Machine-learning estimates, not calculations

α-germanium, Cl in an interstitial position complexed with a substitutional Ga dopant
functional: ML-predicted HSE06 hybrid DFT
complex binding energy for Fermi level at the conduction band minimum (positive if bound): 0.57 eV

α-Al2O3 (R-3c), Li on Al's site next to Ti on Al's site
functional: ML-HSE06 hybrid DFT
complex binding energy for neutral defects (positive if bound): 3.75 eV

monoclinic hafnium(IV) oxide (P21/c, no. 14), Ta replacing Hf complexed with As replacing Hf
functional: ML-HSE06 hybrid DFT
complex binding energy for As_Hf^3- + Ta_Hf^0 -> (As_Hf–Ta_Hf)^3- (positive if bound): 0.36 eV

2H-tungsten(IV) selenide, Mo replacing W complexed with Ga replacing W
functional: estimated HSE06 hybrid DFT
remark: shallow levels aren't counted
ε(2-/3-) − Ev: 1.12 eV